Estimates for ideal, clean interfaces

Within ML-estimated r²SCAN+rVV10, the Immm Na2PtO2(010)/P42/mnm MgF2(100) interface is found to have a work of separation of 1 J/m². Within ML-estimated r²SCAN+rVV10, the Pnnm CrB4(001)/Pnma SrCaSi(001) interface (remark: this method failed a lab check: work of separation) is found to have a work of separation of 2.2 J/m². the P42/mnm RuO2(100)/Pbcn MgTe2O5(110) interface was studied in ML-estimated r²SCAN+rVV10 (remark: this method failed a lab check: work of separation), where its work of separation equals 0.7 J/m². Within ML-estimated r²SCAN+rVV10, the Im-3m Cr(111)/P63mc Ru7B3(0001) interface is found to have a work of separation of 5.3 J/m². Within ML-estimated r²SCAN+rVV10, the R-3m LiPb(10-11)/Pnma SrRuO3(010) interface is found to have a work of separation of 2.9 J/m². Within ML-estimated r²SCAN+rVV10, the Fm-3m Ag(100)/P42/mnm IrO2(100) interface is found to have a work of separation of 1.6 J/m². Pm-3m Ti3AlC(100) on P-3m1 Ac2O3(0001) was studied in ML-estimated r²SCAN+rVV10 (remark: this method failed a lab check: work of separation), where its work of separation equals 1.5 J/m². a film of Hf(0001) on polar orthorhombic hafnia-structured ZrO2(100) was studied in ML-estimated r²SCAN+rVV10 (remark: this method failed a lab check: a work of adhesion's change between two substrates), where its work of separation equals 2.7 J/m². the Fddd TiGe2(010)/Fm-3m Ni(111) interface was studied in ML-estimated r²SCAN+rVV10, where its work of separation equals 3.2 J/m². Within ML-estimated r²SCAN+rVV10, P63/mmc Zn(0001) on P4/mmm CuAu(110) is found to have a work of separation of 2.2 J/m². the P-3m1 Ta2C(0001)/Cmce Bi2TeO6(010) interface was studied in ML-estimated r²SCAN+rVV10 (remark: this method failed a lab check: work of separation), where its work of separation equals 4.5 J/m². the R-3m CdCl2(0001)/R3m Ga3PO7(11-20) interface was studied in ML-estimated r²SCAN+rVV10, where its work of separation equals 0.4 J/m².